Surrogate-model predictions

Q: What does surrogate r2SCAN+rVV10 give for Ce₂N₂Se(011̄1) with a CaZn₂P₂(101̄1) overlayer?
A: The W_sep is 1.5 J/m2.